Machine-learning estimates (not simulated directly):

Co(0001) coating on LaAlO$_{3}$(10$\bar{1}$4) by ML-r2SCAN+rVV10 with HSE06 band edges => Schottky barrier Φ$_{n}$ 1.56 eV
ordered ZnTe$_{0.6}$Se$_{0.4}$ in P222$_{1}$ by ML-r²SCAN => mean κ$_{lat}$ at 300 K with no phonon–isotope scattering (r2SCAN phonon BTE) 9.2 W/(m K)
Au$_{3}$Pd$_{12}$W in P4/mmm by ML-r²SCAN => plasma energy ħω_p 3.57 eV
Al$_{3}$Si$_{4}$Sb$_{3}$ in Pm by ML-r2SCAN+rVV10 => ΔE$_{f}$ -0.05 eV atom⁻¹
LiCsTcCl6 in P-31c by ML-r2SCAN+rVV10 => hole effective mass 14.1 m_0
Sc$_{4}$N in P$\bar{3}$m1 by ML-r²SCAN => modulus of elasticity in shear 41.6 GPa
V$_{5}$Mn$_{3}$Zr$_{4}$(10$\bar{1}$0) surface in R$\bar{3}$m by ML-r²SCAN => surface energy per unit area 2.10 J/m2
Mn$_{2}$K$_{6}$Te$_{3}$Cl$_{6}$F$_{20}$ in C2/c by ML-r2SCAN+U => electron band mass 15.7 m_0